## Sr4Sc3RhO10 (Pbam)
ML-DD-RSH-CAM with spin-orbit coupling results
estimated bandgap: 5.0 eV

## amorphous Si80La17Y3 oxynitride with 10% N
an ML model of a learned potential results
volumetric mass density: 3.2 g/cm3

## AlP/In0.125Al0.3125Ga0.5625As0.875Sb0.125 heterojunction grown on GaAs(001)
ML-HSE06 + SOC results
remark: this method failed a lab check
hole barrier from AlP into In0.125Al0.3125Ga0.5625As0.875Sb0.125: -1.0 eV

## Be4Te3Se (P-4m2), neutral Te vacancy, Te-rich
ML-r²SCAN+rVV10 results
defect formation enthalpy ΔH_f: 4.5 eV

## Ba3YInS6 (P212121)
ML-HSE06 results
optical dielectric constant: 5.2

## (N2H5)(H2PO4) (P212121)
ML-r²SCAN+rVV10 results
shear elastic modulus: 14 GPa

## intermetallic YPt2In7 (I4/mmm), (0 0 1)-oriented surface
ML-r2SCAN results
surface energy: 0.9 J m⁻²

## β-(Al0.625Ga0.375)2O3/β-(Al0.75Ga0.25)2O3 heterojunction grown on β-Ga2O3(001)
an ML model of a dielectric-dependent hybrid + SOC results
remark: this method failed a lab check
electron barrier from β-Al1.25Ga0.75O3 into β-Al1.5Ga0.5O3: 0.2 eV

## Th2N2S (P-3m1)
ML-r2SCAN results
E_f: -2.3 eV per atom

## Sb4CdTe7 (P-3m1), (0001)-oriented surface
an ML model of the study of adsorption in HSE06+D4 (starting from r²SCAN+D4's structures) results
CO adsorption energy (HSE06+D4): -0.1 eV

## intermetallic Sc5GaCu3Ni (Cmmm)
ML-r2SCAN results
E_f: -0.4 eV per atom

## amorphous Ge85Pt15 oxynitride with 18% N
ML-r²SCAN with HSE06's shift results
remark: a learned potential made the glass; this method failed a lab check
estimated band gap energy by the Tauc method: 3.7 eV